Neural-network predictions for known or invented materials (not first-principles results):

Task: estimate the ML-r²SCAN result for a crystalline Ti3Ir gate electrode on a-ZrO2 (remark: a learned potential made the glass).
Answer: unrelaxed work of separation 4.70 J/m2

Q: What does ML-r²SCAN give for an Al3Ga gate electrode on a-HfO2 (remark: a learned potential made the glass)?
A: The unrelaxed work of separation is 1.98 J/m2.